A fitted model's guesses for known or invented materials

- Fm-3m Cu(100) on Fd-3m ScNi2(111): ML-r²SCAN+rVV10 (remark: this method failed a lab check) work of separation 3.75 J/m²
- Rb7NbAs4 [Pmn21, No. 31], (010) slab: ML-r²SCAN+rVV10 ionization potential 1.96 eV
- AlBiPdS4 [P2/m, No. 10]: ML-r²SCAN and r²SCAN+rVV10 electronic permittivity 9.4
- Au3Mg5 [C2, No. 5]: ML-DFT (r2SCAN) bulk modulus 76 GPa
- GaSb(100) contacted by CuS2: ML-DFT (r2SCAN) interface energy -0.26 J/m²
- CaMg3Ni [P21/m, No. 11]: ML-DFT (r2SCAN) plasma frequency 4.37 eV
- GeSiTeSe3 [P1]: ML-DFT (r2SCAN) (remark: without LO-TO splitting) highest zone-center phonon 425 cm-1
- cubic NaCl(100)/cubic CaO(100) heterostructure, fit 2: ML-r²SCAN+rVV10 with HSE06 band edges valence offset (film less substrate) -2.07 eV